Output of a DFT surrogate for known or invented materials.

We ran ML-r2SCAN+rVV10 with HSE06 band edges on 1L-PtSe2 on an In (101) electrode (remark: this method failed a lab check) and found that its n-type SBH is 0.62 eV.
When 1L-Bi2Te3 on an AuIn2 (111) electrode is calculated with ML-r2SCAN+rVV10 with HSE06 band edges (remark: this method failed a lab check), the n-type SBH is -0.75 eV.
We ran ML-r2SCAN+rVV10 with HSE06 band edges on 1L-ZrS3 on a NbC (100) electrode (remark: this method failed a lab check) and found that its n-type SBH is 0.01 eV.
We ran ML-r2SCAN+rVV10 with HSE06 band edges on 1L-h-BN on a Bi (01-12) electrode (remark: this method failed a lab check) and found that its n-type SBH is 2.90 eV.
When monolayer PbI2 on RuAl(110) is calculated with ML-r2SCAN+rVV10 with HSE06 band edges (remark: this method failed a lab check), the n-type SBH is 0.72 eV.
When monolayer WSSe (S side down) on Td-WTe2 is calculated with ML-r2SCAN+rVV10 with HSE06 band edges (remark: this method failed a lab check), the n-type SBH is 0.59 eV.
We ran ML-r2SCAN+rVV10 with HSE06 band edges on monolayer ZrSe3 on Pt3Sn(111) (remark: this method failed a lab check) and found that its n-type SBH is 0.29 eV.
We ran ML-r2SCAN+rVV10 with HSE06 band edges on 1L-SnS2 on an Al (111) electrode (remark: this method failed a lab check) and found that its n-type SBH is 0.88 eV.
When 1L-BiOBr on a Cr (110) electrode is calculated with ML-r2SCAN+rVV10 with HSE06 band edges (remark: this method failed a lab check), the n-type SBH is -0.58 eV.
We ran ML-r2SCAN+rVV10 with HSE06 band edges on 1L-α-In2Se3 (octahedral In down) on an IrTe2 electrode (remark: this method failed a lab check) and found that its n-type SBH is -0.16 eV.
When 1L-WSSe (S side down) on a TiN (110) electrode is calculated with ML-r2SCAN+rVV10 with HSE06 band edges (remark: this method failed a lab check), the n-type SBH is 0.30 eV.
When monolayer Sb2Te3 on Mo(111) is calculated with ML-r2SCAN+rVV10 with HSE06 band edges (remark: this method failed a lab check), the n-type SBH is -0.26 eV.